- tetragonal PbClF(001)/monoclinic MgV2O6(001) interface: ML-r2SCAN+rVV10 with HSE06 band edges hole barrier from the film into the substrate -0.05 eV
- cubic BaF2(110)/cubic LuNiSb(100) interface, lattice match 3: ML-r2SCAN+rVV10 with HSE06 band edges hole barrier from the film into the substrate -6.77 eV
- P3121 Te(10-10) on P63/mmc InGaO3(0001): ML-r2SCAN+rVV10 with HSE06 band edges hole barrier from the film into the substrate 3.15 eV
- cubic Xe(110)/tetragonal Ba3SiO5(001) interface: ML-r2SCAN+rVV10 with HSE06 band edges hole barrier from the film into the substrate -4.47 eV